Si₀.₈₄₃₇₅Ge₀.₁₅₆₂₅/Ge, strained to In₀.₀₉Ga₀.₉₁As (001) by ML-HSE06 + spin-orbit coupling (remark: this method failed a lab check) → barrier height for holes going from Si₀.₈₄₃₇₅Ge₀.₁₅₆₂₅ to Ge -0.47 eV
amorphous As63Mg37 oxynitride with 40% N by ML-HSE06 (remark: a learned potential made the glass) → predicted energy gap including band tails 3.43 eV